Surrogate-model predictions

{"compound": "rutile GeO2", "space_group": "P42/mnm, No. 136", "system": "Fe-on-Ge substitution next to a missing O atom", "method": "ML-estimated DFT-HSE06", "binding energy (p-type limit, EF = Ev, energy cost of separating the pair) [eV]": -0.4}
{"compound": "h-BN", "system": "Re-on-B substitution next to a Zn-on-B substitution", "method": "ML-estimated DFT-HSE06", "binding energy ((Re_B-Zn_B)^2- formed from Re_B^- + Zn_B^-, energy cost of separating the pair) [eV]": -0.15}
{"compound": "ordered ferroelectric ZrHfO4", "space_group": "Pc, No. 7", "system": "N_i migration, q = +5", "method": "ML-predicted DFT-r2SCAN", "migration barrier [eV]": 1.15}
{"compound": "quartz (SiO2)", "space_group": "P3221, No. 154", "system": "B-on-Si substitution next to a Hf-on-Si substitution", "method": "surrogate DFT-HSE06", "binding energy ((B_Si-Hf_Si)^+ formed from B_Si^+ + Hf_Si^0, energy cost of separating the pair) [eV]": 0.59}
{"compound": "3C-SiC", "system": "Ge-on-Si substitution next to a P-on-Si substitution", "method": "ML-DFT-HSE06", "binding energy ((Ge_Si-P_Si)^+ formed from Ge_Si^0 + P_Si^+, energy cost of separating the pair) [eV]": -0.01}
{"compound": "tetragonal SnO", "space_group": "P4/nmm, No. 129", "system": "Be_i migration, q = +2", "method": "ML-estimated DFT-r2SCAN", "migration barrier [eV]": 0.74}
{"compound": "cubic Y2O3", "space_group": "Ia-3, No. 206", "system": "Sn-on-Y substitution next to a Zr-on-Y substitution", "method": "ML-predicted DFT-HSE06", "binding energy ((Sn_Y-Zr_Y)^0 formed from Sn_Y^- + Zr_Y^+, energy cost of separating the pair) [eV]": 0.43}
{"compound": "rutile SnO2", "space_group": "P42/mnm, No. 136", "system": "Be-on-Sn substitution next to an interstitial Na atom", "method": "surrogate DFT-HSE06", "binding energy (p-type limit, EF = Ev, energy cost of separating the pair) [eV]": 0.26}
{"compound": "monoclinic ZrO2", "space_group": "P21/c, No. 14", "system": "Al-on-Zr substitution next to a Cd-on-Zr substitution", "method": "ML-DFT-HSE06", "remark": "shallow levels aren't counted", "(0/-) CTL below the CBM [eV]": 4.24}
{"compound": "diamond cubic Si", "space_group": "Fd-3m, No. 227", "system": "substitutional Cr dopant next to a substitutional Mo dopant", "method": "ML-DFT-HSE06", "remark": "shallow levels aren't counted", "(2+/+) CTL above the VBM [eV]": 0.53}
{"compound": "monoclinic HfO2", "system": "Ti-on-Hf substitution next to an interstitial Na atom", "method": "ML-DFT-HSE06", "remark": "shallow levels aren't counted", "(+/0) CTL above the VBM [eV]": 3.37}
{"compound": "C-type Sc2O3", "system": "Cl-on-O substitution next to a Re-on-Sc substitution", "method": "surrogate DFT-HSE06", "binding energy (neutral defects, energy cost of separating the pair) [eV]": 1.24}